These calculated values have been blurred a little, so none is exact

monoclinic HfO2, hydrogen at an interstitial site; approximate HSE06 hybrid DFT; transition level above valence band (+1/-1): 3.91 eV
InGaZnO4 in No. 10, complex formed by an aluminum-on-zinc substitution and a nitrogen-on-oxygen substitution, long-range-ordered alloy; approximate HSE06 hybrid DFT; binding energy (positive if they attract) (Al_Zn(+1) + N_O(0) → Al_Zn–N_O(+1)): -0.03 eV
alpha-Al2O3 in R-3c, Y on Al's site next to a vacancy of O; approximate HSE06 hybrid DFT (remark: a lower state of Y_Al–v_O(+3) may be missing); transition level above valence band (+3/+2): 0.95 eV
alpha-quartz SiO2 in P3221, Al on Si's site next to As on Si's site; approximate HSE06 hybrid DFT; transition level above valence band (0/-2): 5.65 eV
Si, complex formed by a substitutional gold atom and fluorine at an interstitial site; approximate HSE06 hybrid DFT; binding energy (positive if they attract) (Fermi level at the valence band's top): 0.53 eV
4H-SiC, complex formed by a titanium-on-silicon substitution and a silicon vacancy; approximate HSE06 hybrid DFT (remark: Ti_Si–v_Si can rearrange into a lower defect; v_Si can rearrange into a lower defect); binding energy (positive if they attract) (Ti_Si(0) + v_Si(-2) → Ti_Si–v_Si(-2)): 0.44 eV
bixbyite In2O3 in Ia-3, Mo on In's site next to N on O's site; approximate HSE06 hybrid DFT (remark: the host may rearrange around Mo_In–N_O(+7); Mo_In–N_O(+7) may not be converged); binding energy (positive if they attract) (Mo_In(+3) + N_O(+4) → Mo_In–N_O(+7)): -3.41 eV
cubic Y2O3, complex formed by an aluminum-on-yttrium substitution and a silicon-on-yttrium substitution; approximate HSE06 hybrid DFT; binding energy (positive if they attract) (between neutral defects): 0.65 eV
GaAs, complex formed by a beryllium-on-gallium substitution and a magnesium-on-gallium substitution; approximate HSE06 hybrid DFT; binding energy (positive if they attract) (Fermi level at the valence band's top): -0.27 eV
cassiterite (SnO2), complex formed by an indium-on-tin substitution and a nitrogen-on-oxygen substitution; approximate HSE06 hybrid DFT (remark: N_O(+4) may not be converged; the host may rearrange around N_O(+4)); binding energy (positive if they attract) (In_Sn(-1) + N_O(+4) → In_Sn–N_O(+3)): 3.04 eV
AlN, complex formed by a hafnium-on-aluminum substitution and a lithium-on-aluminum substitution; approximate HSE06 hybrid DFT; binding energy (positive if they attract) (Hf_Al(+1) + Li_Al(-1) → Hf_Al–Li_Al(0)): 0.67 eV
InGaAs2 in P-4m2, S migration by the interstitial mechanism, ordered zinc-blende, charge 0; approximate r2SCAN meta-GGA; migration barrier (within the (0 0 1) plane): 1.08 eV
ordered Hf0.5Zr0.5O2 in No. 7, complex formed by a tungsten-on-hafnium substitution and a native oxygen interstitial, long-range-ordered alloy; approximate HSE06 hybrid DFT; binding energy (positive if they attract) (between neutral defects): 2.73 eV
hafnon (HfSiO4), complex formed by a boron-on-silicon substitution and an oxygen vacancy; approximate HSE06 hybrid DFT (remark: B_Si–v_O(-4) has rearranged away from the named sites; some electrons of B_Si–v_O(-4) may be the host's own; B_Si–v_O(-4) may not be converged); transition level above valence band (-1/-4): 7.05 eV
GaN, complex formed by a germanium-on-gallium substitution and a manganese-on-gallium substitution; approximate HSE06 hybrid DFT; binding energy (positive if they attract) (Ge_Ga(+1) + Mn_Ga(+1) → Ge_Ga–Mn_Ga(+2)): -0.59 eV
diamond-cubic C, platinum interstitial migration, neutral; approximate r2SCAN meta-GGA; migration barrier (in all three dimensions): 4.53 eV